Estimated by a model fitted to DFT

ML-r²SCAN+rVV10 predicts that P-3m1 BaMg2As2(0001) on Fm-3m MgSe(100) has a W_sep of 0.69 J m-2.